Surrogate-model predictions for real and hypothetical materials (not first-principles results):

With ML-PBE0, we obtain for Au on Al's site in AlN (space group P63mc) (remark: further charges may be stable) an ε(+/0) − E_v of 1.5 eV.

With ML-HSE06, we obtain for zirconium-site niobium (Nb_Zr) in CaO8V2Zr (space group I-4m2) (remark: further charges may be stable) an ε(+/0) − E_v of 3.1 eV.

With ML-DD-RSH-CAM, we obtain for Tl on Cd's site in Cu2CdSnTe3S (space group Cm) (remark: further charges may be stable) an ε(+/0) − E_v of 0.7 eV.

Calculations on sulfur-site nitrogen (N_S) in CuPt2S4 (space group P2/m) with ML-DD-RSH-CAM (remark: further charges may be stable) yield an ε(+/0) − E_v of 0.1 eV.

Calculations on nitrogen-site oxygen (O_N) in Ba2FN (space group Fd-3m) with ML-DD-RSH-CAM (remark: further charges may be stable) yield an ε(+/0) − E_v of 2.3 eV.

With ML-HSE06, we obtain for interstitial S in UZn4TePd2S7 (space group P63mc) (remark: further charges may be stable) an ε(+/0) − E_v of 0.3 eV.

Calculations on interstitial zirconium (Zr_i) in N2SZr2 (space group Immm) with ML-HSE06 (remark: further charges may be stable) yield an ε(+/0) − E_v of 2.6 eV.

With ML-HSE06, we obtain for a missing oxygen atom (v_O) in Hf3N2O3 (space group Cm) (remark: further charges may be stable) an ε(+/0) − E_v of 2.9 eV.

With ML-HSE06, we obtain for F on S's site in Cd5OS4 (space group I-4m2) (remark: further charges may be stable) an ε(+/0) − E_v of 1.7 eV.

With ML-HSE06, we obtain for interstitial zinc (Zn_i) in P2SiZn (space group Pna2_1) (remark: further charges may be stable) an ε(+/0) − E_v of 1.5 eV.

With ML-HSE06, we obtain for silver-site strontium (Sr_Ag) in AgAl2CuS4 (space group I-42m) (remark: further charges may be stable) an ε(+/0) − E_v of 2.5 eV.

With ML-HSE06, we obtain for Co on Li's site in Li2In2SeS3 (space group C2) (remark: further charges may be stable) an ε(+/0) − E_v of 2.2 eV.

With ML-HSE06, we obtain for tantalum-site titanium (Ti_Ta) in Ca2O7Ta2 (space group C2/m) (remark: further charges may be stable) an ε(+/0) − E_v of 1.0 eV.

With ML-DD-RSH-CAM, we obtain for a copper-on-sulfur antisite (Cu_S) in AlCuS4Zr (space group P4_122) (remark: further charges may be stable) an ε(+/0) − E_v of 1.4 eV.

With ML-r²SCAN with HSE06 band edges, we obtain for an iridium interstitial (Ir_i) in S4Tl2Zn (space group Fd-3m) (remark: further charges may be stable) an ε(+/0) − E_v of 1.1 eV.